# Predictions of a model fitted to DFT for real and hypothetical materials

## PdPt4Te8(0001) surface (space group R-3m)
ML-r²SCAN results
ΔE_CH3* (r2SCAN): 0.97 eV

## Al8HfGe7(110) surface (space group F-43m)
an ML model of the study of adsorption in HSE06 (starting from r²SCAN's structures) results
hybrid-DFT (HSE06) adsorption energy for *O: -1.37 eV